Machine-learning estimates for materials that may not exist:

Calculations on the (10-12) surface of Ta2Co3Si (space group P63/mmc) with an ML model of the study of adsorption in HSE06 (starting from r2SCAN's structures) yield a HSE06 adsorption energy of O of -1.98 eV.
With ML-RPBE, we obtain for a GdO12Rh7(10-11) slab (space group P321, #150) a ΔE_OOH* (RPBE) of 3.13 eV.
Calculations on an AuNi4Y(100) slab (space group F-43m, #216) with ML-RPBE yield a C adsorption energy (RPBE) of 2.03 eV.
Calculations on a Ba2Ga3Ni4Si(001) slab (space group P-4m2, #115) with ML-RPBE yield a ΔE_OH* (RPBE) of -1.34 eV.
Calculations on a C3Cr4Nb2(011) slab (space group Pnma, #62) with ML-RPBE yield a H adsorption energy (RPBE) of -0.78 eV.
Calculations on a Bi2Na8Se(013) slab (space group Immm, #71) with ML-RPBE yield a ΔE_OH* (RPBE) of -0.69 eV.
Calculations on a NbPdTa(105) slab (space group I4mm, #107) with an ML model of the study of adsorption in HSE06 (starting from r2SCAN's structures) yield a HSE06 adsorption energy of Cl of -2.52 eV.
Calculations on the (20-1) surface of AgY2Te4 (space group C2/m) with ML-RPBE yield a ΔE_CO* (RPBE) of -0.31 eV.
Calculations on a Hf4InN2(001) slab (space group Cm, #8) with ML-RPBE yield a ΔE_OH* (RPBE) of -2.15 eV.
Calculations on a Ge3La8Li3Rh9Zn3(01-18) slab (space group R-3m, #166) with an ML model of the study of adsorption in HSE06+D4 (starting from r2SCAN's structures) yield an OH adsorption energy (HSE06+D4) of -2.05 eV.
With ML-RPBE, we obtain for a Te3Th4Y(104) slab (space group P4/mmm, #123) an O adsorption energy (RPBE) of -2.72 eV.
With an ML model of the study of adsorption in HSE06 (starting from r2SCAN+rVV10's structures), we obtain for an As6Bi11Cu3S2Sn3(113) slab (space group P4/mmm, #123) a HSE06 adsorption energy of H of 0.00 eV.
Calculations on an AlCo2Ir2V2Zn(111) slab (space group P-4m2, #115) with ML-RPBE yield a ΔE_CO* (RPBE) of -1.74 eV.
Calculations on a Cd2Ir(111) slab (space group Fm-3m, #225) with ML-RPBE yield a ΔE_CO* (RPBE) of -1.84 eV.
With ML-RPBE, we obtain for the (301) surface of Hf2Cu2Sc (space group P42/mnm) a N adsorption energy (RPBE) of -2.88 eV.
With an ML model of the study of adsorption in HSE06+D4 (starting from r2SCAN's structures), we obtain for a tetratin triphosphide(0001) slab (space group R-3m, #166) an E_ads(H) from HSE06+D4 of 0.14 eV.
With ML-RPBE, we obtain for a C15 Ni2Y(111) slab an O adsorption energy (RPBE) of -2.06 eV.
With ML-RPBE, we obtain for a Cs3PaPu2S6(001) slab (space group C2/m, #12) a ΔE_OOH* (RPBE) of 2.23 eV.
Calculations on the (101) surface of YbY3Fe4Ge3 (space group P1) with ML-r²SCAN yield an E_ads of H2O (r2SCAN) of -1.06 eV.
With ML-r²SCAN, we obtain for a CaCu6Mg2(001) slab (space group P4/mmm, #123) an E_ads of CO (r2SCAN) of -1.10 eV.
Calculations on an Ir2O6Pt(001) slab (space group Pmma, #51) with an ML model of the study of adsorption in HSE06+D4 (starting from r2SCAN's structures) yield an E_ads(N) from HSE06+D4 of 1.51 eV.
Calculations on a Ni6Th4Ti(001) slab (space group Cmcm, #63) with an ML model of the study of adsorption in HSE06 (starting from r2SCAN's structures) yield an energy of adsorption of CO from the Heyd–Scuseria–Ernzerhof (HSE06) functional of -2.25 eV.
Calculations on a NdNiS3(121) slab (space group Pnma, #62) with ML-RPBE yield a ΔE_OOH* (RPBE) of 3.60 eV.
With an ML model of the study of adsorption in HSE06+D4 (starting from r2SCAN's structures), we obtain for a F4HgRb2(103) slab (space group I4/mmm, #139) a CO adsorption energy (HSE06+D4) of -0.55 eV.
Calculations on a molybdenum sesquisulfide(10-1) slab (space group P21/m, #11) with an ML model of the study of adsorption in HSE06 (starting from r2SCAN's structures) yield a HSE06 adsorption energy of H of 0.07 eV.
With ML-RPBE, we obtain for a Cr5V4W(100) slab (space group P4/mmm, #123) a H adsorption energy (RPBE) of -0.74 eV.
Calculations on the (101) surface of SrNdAl4Si4Pd4 (space group C2) with ML-RPBE yield a N adsorption energy (RPBE) of -0.69 eV.
With ML-RPBE, we obtain for a LaSiZn3(112) slab (space group I4mm, #107) a ΔE_CO* (RPBE) of -0.58 eV.
With ML-r²SCAN, we obtain for a MoPdTi2(110) slab (space group P4/mmm, #123) an adsorption energy E_ads of F at the r2SCAN level of -2.50 eV.
Calculations on an IrPdSi(110) slab (space group Fdd2, #43) with ML-r²SCAN yield an adsorption energy E_ads of H at the r2SCAN level of -0.67 eV.
Calculations on the (113) surface of Be4S3Se (space group P-4m2) with an ML model of the study of adsorption in HSE06+D4 (starting from r2SCAN's structures) yield a CO adsorption energy (HSE06+D4) of -0.76 eV.
With ML-RPBE, we obtain for a perovskite calcium ruthenium trioxide(010) slab a ΔE_CO* (RPBE) of -1.52 eV.